Properties predicted by machine learning for materials that may not exist

Ti2CCl2 MXene / ML-DFT (r2SCAN) / predicted band gap 0.00 eV